Properties predicted by machine learning

## KTe₃ (P4̄2₁m, No. 113), P on the Te site (P_Te)
ML-DD-RSH-CAM results
remark: further charges may be stable
charge-state transition level (0/-1) referenced to the VBM: 0.6 eV

## Ge0.9375Sn0.0625/Zn0.125Mg0.875S on InP(001)
ML-HSE06 + SOC results
remark: this method failed a lab check
barrier height for electrons going from Ge₀.₉₃₇₅Sn₀.₀₆₂₅ to Zn₀.₁₂₅Mg₀.₈₇₅S: 0.8 eV

## a-Te₀.₆₄Ta₀.₃₆O₁.₂₀₆N₀.₆₄₉
an ML model of a learned potential results
density ρ: 5.6 g/cm³

## Zr3Cu4 (R-3)
ML-r2SCAN+rVV10 results
incompressibility: 133 GPa

## amorphous 47.5SrO·39.5SiO₂·13Y₂O₃
an ML model of a learned potential results
density ρ: 4.0 g/cm³

## (001)-oriented ordered In₀.₅Al₀.₅Cl₂ surface (P2₁/c, No. 14)
ML-r2SCAN results
IP: 7.3 eV

## amorphous SiO₂–HfO₂ dielectric stack incorporating a layer of Gd–W–O with cation fractions of 75% Gd and 25% W
ML-r2SCAN results
remark: a learned potential made the glass; this method failed a lab check; the HfO2 is largely crystalline
ΔVth: -0.31 V

## largely disordered ReTl on amorphous HfO2
ML-r2SCAN results
remark: a learned potential made the glass
ideal work of separation with unrelaxed surfaces: 0.6 J/m²